Surrogate-model predictions

crystal, symmetry, system, functional, binding energy Eb (> 0 is attractive) for EF = Ev + Eg/2 [eV]
HfSiO4, I41/amd, Be on Si's site next to Te on O's site, surrogate HSE06, 0.92